Estimates, from a fitted model

# ML-estimated bulk modulus [gigapascals]; ML-estimated mean atomic volume [Å³]; ML-estimated melting point [K]; ML-estimated Debye temperature [K]; ML-estimated formation enthalpy [eV/atom]
Cd0.69Mg0.31CO3 | 102, 10.80, 1300, 440, -1.78
Ca<sub>2</sub>Bi<sub>3</sub>Au<sub>3</sub>Se<sub>9</sub>S<sub>2</sub> | 38.0, 25.3, 980, 160, -0.59
LuFe<sub>0.94</sub>Mn<sub>0.06</sub>O<sub>3</sub> | 185, 11.16, 2000, 440, -2.84
Ta<sub>3</sub>Si | 210, 16.65, 2600, 280, -0.35
Zr6NiAs2 | 127, 19.47, 2100, 350, -0.85
LaReFe | 100, 19.45, 1400, 180, -0.02
Sm<sub>3</sub>FeS<sub>6</sub> | 74, 21.7, 1700, 290, -1.94
SrGe<sub>2.8</sub>Sb<sub>0.2</sub> | 49.8, 23.4, 1100, 260, -0.42